{"formula": "PtTe₅", "sg": "P-3m1", "xc": "ML-r2SCAN", "Pugh's ductility index (B/G)": 1.65}
{"formula": "AgAlLa₃", "sg": "C2/m", "xc": "ML-r2SCAN", "Pugh's ductility index (B/G)": 2.36}
{"formula": "AuIrS4", "sg": "P2/m", "xc": "ML-r2SCAN", "Pugh's ductility index (B/G)": 1.37}
{"formula": "Zn2GaSbN4", "sg": "Pmn21", "xc": "ML-r²SCAN+rVV10", "Pugh's ductility index (B/G)": 2.05}
{"formula": "CdSeTe₂", "sg": "P2₁/c", "xc": "ML-r²SCAN+rVV10", "Pugh's ductility index (B/G)": 2.17}
{"formula": "Sr2LuNbO6", "sg": "P21/c", "xc": "ML-r2SCAN", "Pugh's ductility index (B/G)": 1.85}
{"formula": "Cl₆HoNaRb₂", "sg": "P2₁/c", "xc": "ML-r2SCAN", "Pugh's ductility index (B/G)": 1.99}
{"formula": "Al₃GaIr₃Ni₂", "sg": "P-62m", "xc": "ML-r2SCAN", "Pugh's ductility index (B/G)": 2.60}